Rough figures, taken from calculations and perturbed at random

Compound	System	Functional	Association energy (positive means attraction) for Fermi energy at mid-gap [eV]
hexagonal gallium nitride	complex formed by a substitutional S impurity at the N site and a substitutional Zn impurity at the Ga site	approximate HSE06	0.85